ML-hybrid DFT (HSE06) gives As1 Li1 S4 Sn1 (space group Imma, orthorhombic) an estimated bandgap energy of 1.21 eV.
ML-evGW0 predicts that As3 Ge6 S4 Se2 (space group P3, trigonal) has an estimated bandgap energy of 1.72 eV.
an ML model of an optimally tuned hybrid with spin-orbit coupling predicts that Ag1 C4 Mg3 O12 (space group C2, monoclinic) has an estimated bandgap energy of 3.02 eV.
ML-hybrid DFT (HSE06) gives Ge1 H6 I2 N2 (space group C2/m, monoclinic) an estimated bandgap energy of 3.25 eV.
ML-hybrid DFT (HSE06) predicts that Ag7 S8 Si9 Te5 (space group P-3m1, trigonal) has an estimated bandgap energy of 0.10 eV.
ML-hybrid DFT (HSE06) gives Ca1 Se4 Sr3 (space group P4/mmm, tetragonal) an estimated bandgap energy of 3.05 eV.
ML-hybrid DFT (HSE06) gives Cr3 K3 O8 V1 (space group Fmmm, orthorhombic) an estimated bandgap energy of 2.71 eV.
ML-hybrid DFT (HSE06) predicts that Li4P2O7 (space group Cmcm) has an estimated bandgap energy of 7.62 eV.